formula, space group, method, Debye-averaged speed of sound [km s⁻¹]
Sr2SnK2Si, Fmmm, ML-DFT (r2SCAN), 2.15
hexagonal CHf₂Rh, P6₃/mmc, ML-DFT (r2SCAN), 2.69
trigonal OS₃VY, P3₁21, ML-r²SCAN+rVV10, 2.66
Ti4Co2Zn5, P2/m, ML-DFT (r2SCAN), 3.15
tetragonal InPd₈, I4/mmm, ML-DFT (r2SCAN), 2.26
monoclinic Hf₂N₄Zr₃, C2/m, ML-DFT (r2SCAN), 3.99
orthorhombic CsIn₃O₅, Pnma, ML-DFT (r2SCAN), 2.59
tetragonal LaMg₈Pd₄, I4/mmm, ML-DFT (r2SCAN), 2.57